formula & symmetry & system & method & E$_{ads}$(N) from RPBE [eV] \\
\hline
Zr3Ta18Nb3Hg5Cd & Cmm2 & (001) surface & ML-RPBE & 0.93 \\